## amorphous C66Zn34 oxide
ML-DFT (r2SCAN) results
remark: a learned potential made the glass
εs: 7.00

## Na-Hf-Sc-O-N glass (cation ratio Na:Hf:Sc = 68:22:10, N/(N+O) = 0.47)
ML-DFT (r2SCAN) results
remark: a learned potential made the glass
εs: 12.7

## La-Zr-Sc-O-N glass (cation ratio La:Zr:Sc = 61:25:14, N/(N+O) = 0.15)
ML-DFT (r2SCAN) results
remark: a learned potential made the glass
εs: 25.9

## Al-Si-O-N glass (cation ratio Al:Si = 95:5, N/(N+O) = 0.13)
ML-DFT (r2SCAN) results
remark: a learned potential made the glass
εs: 8.6

## SiBiGeOx glass (Si:Bi:Ge = 60:21:19)
ML-DFT (r2SCAN) results
remark: a learned potential made the glass
εs: 6.74

## amorphous As6Sn1Se93
ML-DFT (r2SCAN) results
remark: a learned potential made the glass
εs: 8.6

## Si–As–Te glass (40 at.% Si, 22 at.% As and 38 at.% Te)
ML-DFT (r2SCAN) results
remark: a learned potential made the glass
εs: 12.8

## GaGeInHfOx glass (Ga:Ge:In:Hf = 33:31:27:9)
ML-DFT (r2SCAN) results
remark: a learned potential made the glass
εs: 12.2